# Properties predicted by machine learning for known or invented materials

Task: estimate the ML-r²SCAN and r²SCAN+rVV10 result for Ba4YInGa2Te10 [P21/c].
Answer: ε∞ 7.57

Q: What does ML-HSE06 give for Ti2O3(SO4) [C2]?
A: The ε∞ is 3.99.